{"compound": "Zr4Ti6Te9Se5S6", "space_group": "C2/m", "method": "ML-r²SCAN+rVV10", "heat of formation [eV per atom]": -1.27}
{"compound": "orthorhombic arsenic(V) oxide", "system": "manganese atom occupying an arsenic lattice site (MnAs)", "method": "ML-DFT-HSE06", "remark": "further charges may be stable", "E(0/-) - E_VBM [eV]": 2.47}
{"compound": "Mg2HfCo9", "space_group": "R-3m", "system": "(01-12) surface", "method": "ML-DFT-r2SCAN", "specific surface energy [J/m²]": 2.09}
{"compound": "amorphous SiO2/HfO2 with an oxide layer of Tm, at 10.9×10¹⁴ cations/cm²", "method": "ML-DFT-r2SCAN", "remark": "a learned potential made the glass; this method failed a lab check; the HfO2 is largely crystalline", "ΔVt [V]": -0.244}
{"compound": "glassy tungsten-lanthanum (86 at.% W and 14 at.% La)", "method": "ML-DFT-r2SCAN", "remark": "a learned potential made the glass", "density [g/cm^3]": 15.12}
{"compound": "Zr3VZn8", "space_group": "R3m, No. 160", "method": "ML-DFT-r2SCAN", "bare plasma frequency ω_pl [eV]": 2.33}
{"compound": "Co in hcp Co at 600 K", "method": "ML-DFT-r2SCAN", "GB segregation free energy [eV]": -0.10}
{"compound": "Hf3SiO8", "space_group": "Immm", "system": "Si and Hf on each other's sites, charge: 0", "method": "ML-DFT-r2SCAN", "formation energy of a close antisite pair [eV]": 2.48}
{"compound": "MgPrAlO4", "space_group": "Imma, No. 74", "method": "ML-r²SCAN+U", "shear modulus [GPa]": 78}
{"compound": "GaSb/InSb0.5P0.5 heterojunction, pseudomorphic on In0.875Al0.125As(001)", "method": "ML-HSE06 + SOC", "remark": "this method failed a lab check", "conduction band discontinuity ΔE_c (positive if higher in InP0.5Sb0.5) [eV]": -0.46}
{"compound": "YMnSbO", "space_group": "P4/nmm, No. 129", "system": "(001) slab, from the bulk band edges", "method": "ML-DFT-r2SCAN", "E_vac − E_VBM [eV]": 4.79}
{"compound": "Nb13.8Ti10.9Si4.2Ba3.2O67.9 glass", "method": "ML-r²SCAN+rVV10", "remark": "a learned potential made the glass", "ΔE_f [eV per atom]": -3.07}
{"compound": "Sc2ReC2Br", "space_group": "P-6m2, No. 187", "method": "ML-DFT-r2SCAN", "bulk modulus K [GPa]": 117}
{"compound": "Sr3AlIrO6", "space_group": "C2/c, No. 15", "method": "ML-r²SCAN+U and HSE06", "ε_s": 11.6}
{"compound": "SiO2/HfO2 (amorphous, oxide dipole layer with Ba/In = 50/50)", "method": "ML-DFT-r2SCAN", "remark": "a learned potential made the glass; this method failed a lab check; the HfO2 is largely crystalline", "ΔVt [V]": -0.909}
{"compound": "Pm-3m VTc(100) on R-3 ZnPtF6(01-12)", "method": "ML-r²SCAN+rVV10 with HSE06 band edges", "remark": "this method failed a lab check", "E_c − E_F at the interface [eV]": 1.08}
{"compound": "Na2Fe2Ti3O10", "space_group": "P212121", "method": "ML-HSE06, on the structure from r²SCAN+U", "ion-clamped dielectric constant": 4.46}
{"compound": "gallium-silicon glass (45 at.% Ga and 55 at.% Si, ρ = 2.342 g/cm³)", "method": "ML-r²SCAN+rVV10", "remark": "a learned potential made the glass", "tensile modulus [GPa]": 107}
{"compound": "CoAl(110) on LiTaO3(10−10) (lithium niobate structure)", "method": "ML-r²SCAN+rVV10 with HSE06 band edges", "E_c − E_F at the interface [eV]": 1.23}
{"compound": "a-Ho2O3/GaSb insulator-semiconductor interface", "method": "ML-r²SCAN with hybrid band edges", "remark": "a learned potential made the glass; this method failed a lab check; 4f levels left out", "conduction-band offset ΔE_c (Ho2O3 relative to GaSb) [eV]": 1.97}
{"compound": "ordered Ba0.5Ca0.5Pb", "space_group": "P-6m2, No. 187", "method": "ML-DFT-HSE06", "estimated band gap E_g [eV]": 0.00}
{"compound": "Si17.6La15.8Zr2.5O64 glass", "method": "ML-r²SCAN with HSE06's shift", "remark": "a learned potential made the glass; this method failed a lab check", "estimated Tauc optical gap [eV]": 6.02}
{"compound": "Sc3BiS6", "space_group": "P2_1/m, No. 11", "method": "ML-DFT-HSE06", "ion-clamped dielectric constant": 8.3}
{"compound": "Au(001) on OsB2(210) (ruthenium diboride structure)", "method": "ML-r²SCAN+rVV10", "remark": "this method failed a lab check", "interface separation energy [J/m²]": 2.60}